Surrogate-model predictions

| formula | space group | case | method | remark | result |
|---|---|---|---|---|---|
| α-SnO | P4/nmm | As on Sn's site next to Y on Sn's site | surrogate HSE06 | - | binding energy (positive if they attract) (As_Sn(-1) + Y_Sn(+1) → As_Sn–Y_Sn(0)) 0.56 eV |
| fluorite CaF₂ | - | I–Mg defect pair (I_F–Mg_Ca) | surrogate HSE06 | shallow levels aren't counted | transition level above valence band (+2/+1) 1.97 eV |
| Si₂N₂O | Cmc2₁ | diffusion of interstitial Zn, orthorhombic, +1 charge state | ML-estimated HSE06 | - | migration barrier 0.43 eV |
| 3C-SiC | F-43m | interstitial Cl next to interstitial Cu | estimated HSE06 | - | binding energy (positive if they attract) (Fermi level at the conduction band's bottom) 1.14 eV |